Estimates, from a fitted model

> what's the room-temperature ML-estimated average volume per atom of Ir2GdGe2?
17.58 Å³